Values estimated by a neural network for possibly hypothetical materials (not first-principles results)

With ML-r²SCAN, we obtain for La₆C₂O₂N in C2/m a V/N of 21 Å³ per atom.